## lutetium platinum oxide (Lu2PtO6) [P4_2/mnm, no. 136]
ML-DFT-HSE06 results
predicted bandgap: 0.5 eV

## thallium iron oxide (TlFe3O5) [C2/m, no. 12]
ML-DFT-HSE06 results
predicted bandgap: 3.0 eV

## Cs8K24Fe3PdF24 [Fm-3m]
ML-DFT-HSE06 results
predicted bandgap: 1.9 eV

## Si3O4N2H2 [Cc, no. 9]
ML-DFT-HSE06 results
predicted bandgap: 6.5 eV

## La4N2S3 [C2/m, no. 12]
ML-DFT-HSE06 results
predicted bandgap: 2.2 eV

## Ba8P5F [I-4, no. 82]
ML-DFT-HSE06 results
predicted bandgap: 1.6 eV

## Ca4Ti4SnC3O20 [P1]
ML-DFT-HSE06 results
predicted bandgap: 4.2 eV

## K8Mg9Sc6SiP16 [P1]
ML-HSEsol results
predicted bandgap: 1.8 eV

## yttrium copper hydride (YCuH4) [P4/nbm, no. 125]
ML-DFT-HSE06 results
predicted bandgap: 1.1 eV

## Lu2Si4CN6 [P21/c]
ML-DFT-HSE06 results
predicted bandgap: 4.4 eV

## Hf12In3O28 [Cmc21]
ML-DFT-HSE06 results
predicted bandgap: 0.3 eV

## nickel iron oxide (Ni19FeO20) [P2_1, no. 4]
ML-DFT-HSE06 results
predicted bandgap: 2.9 eV